Estimates, from a fitted model

Columns: ML-estimated stiffness coefficient C12 [gigapascals]; ML-estimated melting point T_m [K]; ML-estimated atomic volume Ω [Å³ per atom]
Cs2RuF6: 14.2, 840, 19.22
TiCu2O4: 109, 1500, 10.76
Mo3Sn5.58Te1.42: 60, 1400, 22.1
CeIr: 71, 1800, 22.0
DyTa12Mo3: 134, 2500, 18.32
F2: 3.57, 78, 15.15
LiZnF3: 59, 1000, 10.26
Co7N3: 153, 1300, 9.49
Cs0.99Tl0.01Cl [Pm-3m]: 9.1, 900, 35.7
Pt3Te: 127, 1300, 17.56
Ba1.42Rb0.58: 4.88, 710, 69.1
Ce3Ni4Pb13: 40.6, 980, 24.8
Cl5SiO2 [I4/mcm]: 6.1, 260, 25.2
ZrV0.047C0.893: 98, 3300, 13.47
V0.44Cr0.56: 127, 1900, 12.70
Ca2.98Mg0.02Fe1.96Al0.04Si3O12 [Ia-3d, No. 230]: 89, 1800, 10.94
Eu6TlBrO12: 77, 1800, 14.98
Mo3Sb4.8Te2.2: 70, 1500, 22.7
Na2La3CI7: 14.4, 990, 36.4
Cu0.99Au0.01: 123, 1300, 11.82
Ba1.5SrMnNb2Cd0.5O9: 94, 1800, 13.59
CrPtNi [Fm-3m]: 155, 1700, 13.01
LiAlF4 [I41/a, No. 88]: 41.9, 890, 10.43
MnFe2Al3: 89, 1500, 12.95